## lithium indium hafnium telluride (LiInHfTe3) (Cmcm, No. 63)
ML-r2SCAN+rVV10 shifted to the HSE06 gap results
estimated absorption onset energy minus bandgap: 0.278 eV

## yttrium gold neptunium sulfide (YAuNpS3) (Cmcm, No. 63)
ML-r2SCAN shifted to the HSE06 gap results
estimated absorption onset energy minus bandgap: 0.227 eV